Estimated by a model fitted to DFT

With surrogate HSE06, we obtain for a defect pair of Zn at the Zr position and C at the O position in ordered Hf₀.₅Zr₀.₅O₂ (Pc) (compositionally ordered alloy) a binding energy for C_O²⁻ + Zn_Zr²⁻ -> (C_O–Zn_Zr)⁴⁻ (> 0 is attractive) of -0.42 eV.

With ML-estimated HSE06, we obtain for a defect pair of an interstitial Cu atom and O at the C position in 4H-carborundum a binding energy for O_C⁰ + Cuᵢ⁰ -> (O_C–Cuᵢ)⁰ (> 0 is attractive) of 1.71 eV.